triclinic C₃₁H₄₁ClLuN₅O [P1] by ML-r²SCAN+rVV10 shifted to the HSE06 gap -> onset of direct absorption at 1 per μm 4.29 eV
trigonal CsLiCeF₆ [P-31c] by ML-r²SCAN shifted to the HSE06 gap -> onset of direct absorption at 1 per μm 5.50 eV
orthorhombic ScF₃ [Pnma] by ML-r²SCAN shifted to the HSE06 gap -> onset of direct absorption at 1 per μm 9.20 eV
Au2S3 [R-3c] by ML-r²SCAN+rVV10 shifted to the HSE06 gap -> onset of direct absorption at 1 per μm 1.15 eV
monoclinic RbNaZrS₃ [C2/c] by ML-r²SCAN+rVV10 shifted to the HSE06 gap -> onset of direct absorption at 1 per μm 3.11 eV
rhombohedral IrSe₆F₃ [R-3c] by ML-r²SCAN shifted to the HSE06 gap + SOC -> onset of direct absorption at 1 per μm 2.26 eV
orthorhombic CsAtBr₂ [Aem2] by ML-r²SCAN+rVV10 shifted to the HSE06 gap -> onset of direct absorption at 1 per μm 3.02 eV
hexagonal (OF₃)(PF₆) [P6₃] by ML-r²SCAN shifted to the HSE06 gap -> onset of direct absorption at 1 per μm 5.23 eV
monoclinic K₂Ca₃Cl₈ [C2/m] by ML-r²SCAN+rVV10 shifted to the HSE06 gap -> onset of direct absorption at 1 per μm 6.99 eV
monoclinic C₁₁H₁₇TaO [C2] by ML-r²SCAN+rVV10 shifted to the HSE06 gap -> onset of direct absorption at 1 per μm 3.94 eV
triclinic Ra₂Sr₉Mn₃Sb₃F₁₉ [P1] by ML-r²SCAN shifted to the HSE06 gap -> onset of direct absorption at 1 per μm 1.89 eV
triclinic SnWF₆ [P-1] by ML-r²SCAN+U shifted to the HSE06 gap -> onset of direct absorption at 1 per μm 3.12 eV
monoclinic ordered K₀.₅Na₁.₅TeCl₆ [P2/c] by ML-r²SCAN+rVV10 shifted to the HSE06 gap -> onset of direct absorption at 1 per μm 3.87 eV
Rb8Sr4TlCl21 [P3m1] by ML-r²SCAN+rVV10 shifted to the HSE06 gap -> onset of direct absorption at 1 per μm 2.04 eV
trigonal Si₄C₄HF [P3m1] by ML-r²SCAN shifted to the HSE06 gap -> onset of direct absorption at 1 per μm 4.29 eV
rhombohedral K₂Mg(SeO₃)₂ [R-3m] by ML-r²SCAN shifted to the HSE06 gap + SOC -> onset of direct absorption at 1 per μm 5.86 eV
tetragonal NiBi₂O₄ [P4₂/mbc] by ML-r²SCAN+U shifted to the HSE06 gap -> onset of direct absorption at 1 per μm 3.38 eV
monoclinic LiCaTmBSe₄ [Cm] by ML-r²SCAN+rVV10 shifted to the HSE06 gap -> onset of direct absorption at 1 per μm 2.14 eV
AlGa7Sb8 [F-43m] by ML-r²SCAN+rVV10 shifted to the HSE06 gap -> onset of direct absorption at 1 per μm 1.01 eV
monoclinic Ge₁₄H₂₀FNOS [P2₁] by ML-r²SCAN+rVV10 shifted to the HSE06 gap -> onset of direct absorption at 1 per μm 3.12 eV
monoclinic Rb₄Na₂Ca₃O₆ [P2₁] by ML-r²SCAN shifted to the HSE06 gap -> onset of direct absorption at 1 per μm 4.04 eV
orthorhombic GaNb₂F₁₁ [Ibam] by ML-r²SCAN shifted to the HSE06 gap -> onset of direct absorption at 1 per μm 3.75 eV
trigonal InHgTeI [P3m1] by ML-r²SCAN+rVV10 shifted to the HSE06 gap -> onset of direct absorption at 1 per μm 1.50 eV
monoclinic RbWCl₆ [C2/c] by ML-r²SCAN+U+rVV10 shifted to the HSE06 gap -> onset of direct absorption at 1 per μm 1.72 eV